Estimates for ideal, clean interfaces

Pm-3m FeNi3(111) on I4/mcm Ta2Si(112); ML-predicted r2SCAN+rVV10; ideal work of separation (W_sep): 4.63 J/m²
rhombohedral La4Ti3O12(01-12) on cubic Be2C(111); ML-predicted r2SCAN+rVV10; ideal work of separation (W_sep): 1.31 J/m²
hexagonal CoSn(0001) on hexagonal C(0001); ML-predicted r2SCAN+rVV10; ideal work of separation (W_sep): 0.3 J/m²
Y(0001) in contact with Ta2B(101) (CuAl2 type); ML-predicted r2SCAN+rVV10 (remark: this method has passed no lab check, and failed one on pairs that react); separation work: 3.26 J/m²
cubic YPt3(110) on orthorhombic CaZrO3(010); ML-predicted r2SCAN+rVV10 (remark: this method failed a lab check: work of separation); ideal work of separation (W_sep): 1.78 J/m²
cubic TiTc(111) on rhombohedral NaYS2(0001); ML-predicted r2SCAN+rVV10 (remark: this method failed a lab check: work of separation); ideal work of separation (W_sep): 0.88 J/m²
orthorhombic VB(010) on cubic TbAs(100); ML-predicted r2SCAN+rVV10; ideal work of separation (W_sep): 3.13 J/m²
hexagonal Ti2GaC(10-10) on hexagonal Nb2AlC(10-10); ML-predicted r2SCAN+rVV10; ideal work of separation (W_sep): 4.68 J/m²
tetragonal AlGaAs2(100) [zincblende (110)] on tetragonal ThOS(001); ML-predicted r2SCAN+rVV10; ideal work of separation (W_sep): 0.85 J/m²
V(110) in contact with B-terminated TiB2(0001) (aluminium diboride type); ML-predicted r2SCAN+rVV10 (remark: this method has passed no lab check, and failed one on pairs that react); separation work: 7.15 J/m²
Pm-3m CsPbCl3(110) on P63/mmc MoS2(0001); ML-predicted r2SCAN+rVV10; ideal work of separation (W_sep): 0.22 J/m²
tetragonal ZrO2(100) on orthorhombic BaI2(101); ML-predicted r2SCAN+rVV10; ideal work of separation (W_sep): 0.65 J/m²
Pbam Y4C5(010) on R-3m RbTmS2(10-14); ML-predicted r2SCAN+rVV10 (remark: this method failed a lab check: work of separation); ideal work of separation (W_sep): 1.18 J/m²
Pa-3 PdAs2(100) on Fm-3m ZrO2(111); ML-predicted r2SCAN+rVV10 (remark: this method failed a lab check: work of separation); ideal work of separation (W_sep): 0.68 J/m²
cubic ThRh3(110) on tetragonal MnPt(001); ML-predicted r2SCAN+rVV10; ideal work of separation (W_sep): 4.65 J/m²
P63/mmc AlTi4N3(0001) on Pnma ZrGe(010); ML-predicted r2SCAN+rVV10; ideal work of separation (W_sep): 3.74 J/m²
C2/m NbTe2(10-1) on Fm-3m LaMg3(100); ML-predicted r2SCAN+rVV10; ideal work of separation (W_sep): 1.4 J/m²
Fm-3m Rh(111) on Fm-3m Li2O(111); ML-predicted r2SCAN+rVV10 (remark: this method failed a lab check: work of separation); ideal work of separation (W_sep): 0.89 J/m²
cubic Nb3Sn(110) on cubic SiGe(110); ML-predicted r2SCAN+rVV10 (remark: this method failed a lab check: work of separation); ideal work of separation (W_sep): 4.35 J/m²
F-43m GaAs(100) on R-3m CuInO2(11-20); ML-predicted r2SCAN+rVV10; ideal work of separation (W_sep): 1.18 J/m²
cubic ZnTe(100) on cubic IrAs3(100); ML-predicted r2SCAN+rVV10; ideal work of separation (W_sep): 0.77 J/m²
cubic PrPt2(110) on hexagonal MoS2(0001); ML-predicted r2SCAN+rVV10 (remark: this method failed a lab check: work of separation); ideal work of separation (W_sep): 1.06 J/m²
P21/m HfSe3(001) on I41/a BaMoO4(001); ML-predicted r2SCAN+rVV10; ideal work of separation (W_sep): 0.26 J/m²
Cu(111) in contact with N-terminated TaN(11−21) (ε-TaN structure); ML-predicted r2SCAN+rVV10 (remark: this method has passed no lab check, and failed one on pairs that react); separation work: 2.4 J/m²
hexagonal Ti2AlN(0001) on cubic Fe3Si(111); ML-predicted r2SCAN+rVV10; ideal work of separation (W_sep): 4.2 J/m²
tetragonal CuPN2(101) on tetragonal Ba2PbO4(001); ML-predicted r2SCAN+rVV10; ideal work of separation (W_sep): 1.75 J/m²
Al(001) on YVO4(100) (zircon structure); ML-predicted r2SCAN+rVV10 (remark: this method failed a lab check: a work of adhesion's change between two substrates); separation work: 0.78 J/m²
cubic KF(100) on cubic CdF2(110); ML-predicted r2SCAN+rVV10; ideal work of separation (W_sep): 0.85 J/m²
cubic Na(111) on hexagonal WN(10-10); ML-predicted r2SCAN+rVV10; ideal work of separation (W_sep): 1.2 J/m²
Cmcm LaRh(111) on P4/mmm TiAlN2(001) [rock salt (100)]; ML-predicted r2SCAN+rVV10; ideal work of separation (W_sep): 2.04 J/m²
hexagonal Ti2InN(0001) on orthorhombic Sr3As4(010); ML-predicted r2SCAN+rVV10 (remark: this method failed a lab check: work of separation); ideal work of separation (W_sep): 2.98 J/m²
trigonal MgI2(0001) on cubic Mg2Sn(111); ML-predicted r2SCAN+rVV10; ideal work of separation (W_sep): 0.21 J/m²